Surrogate-model predictions

HZO in Pc, silver substitutional on zirconium neighboring a magnesium substitutional on zirconium, atomically ordered alloy by ML-HSE06 hybrid DFT (remark: shallow levels aren't counted) => transition level (5−/4−) above E_v 2.3 eV